# Approximate values from a learned model for real and hypothetical materials

ML-GGA-PBEsol run on CaNbF₃ (Pnma, #62), (121) slab finished: specific surface energy = 0.5 J/m^2